Estimated by a model fitted to DFT

hexagonal La2O3, complex of substitutional Sc on the La site and Ti on the La sublattice at nearest-neighbour separation by ML-estimated HSE06 (remark: shallow levels aren't counted) => transition level for 0/-1 relative to the VBM 4.43 eV
rutile SnO2 [P42/mnm], beryllium substituting for tin next to zinc replacing a tin atom by ML-predicted HSE06 => charge-conserving binding energy for Be_Sn(+1) + Zn_Sn(0) → Be_Sn–Zn_Sn(+1) 1.47 eV
monoclinic HfO2 [P21/c], Sc on Hf's site next to interstitial Ni by estimated HSE06 (remark: shallow levels aren't counted) => transition level above valence band (-2/-3) 5.68 eV
TiN [Fm-3m], Au migration by the vacancy mechanism, rock-salt, on N's site, paired with a vacancy of N by surrogate r2SCAN => migration barrier 3.57 eV
monoclinic Ga₂O₃, carbon interstitial defect adjacent to a vanadium interstitial defect by ML-estimated hybrid DFT (HSE06) (remark: shallow levels aren't counted) => (4+/3+) level relative to the valence band maximum 1.45 eV
diamond cubic Si [Fd-3m], Cr_i interstitial paired with a Ni atom at an interstitial site by ML-HSE06 (remark: shallow levels aren't counted) => thermodynamic charge transition level (+1/0) from the valence band 1.06 eV
zinc-blende GaAs, S on As's site next to Ta on Ga's site by ML-HSE06 => binding energy (positive if they attract) (S_As(+1) + Ta_Ga(0) + e⁻ → S_As–Ta_Ga(0)) 0.38 eV
3C-SiC [F-43m], complex of C on the Si site and Pd replacing a Si atom by ML-predicted HSE06 => stabilization energy of the pair in C_Si(0) + Pd_Si(-2) → C_Si–Pd_Si(-2) 0.13 eV
zircon-type HfSiO4, Ag in place of one Hf atom paired with a vacancy on the Si site by ML-estimated HSE06 (remark: shallow levels aren't counted) => ε(+1/0) above the valence band maximum 0.49 eV
zincite (ZnO), Mg replacing a Zn atom next to N substituting for O by ML-predicted HSE06 => energy lowering upon pairing, Mg_Zn(0) + N_O(-1) → Mg_Zn–N_O(-1) -0.16 eV
GaN [P63mc], Zr migration by the vacancy mechanism, wurtzite, on Ga's site, paired with a vacancy of Ga, charge -2 by estimated r2SCAN => diffusion barrier 2.39 eV
C [Fd-3m], migration of interstitial B, diamond-cubic, charge -2 by ML-r2SCAN => hopping barrier for long-range diffusion 2.67 eV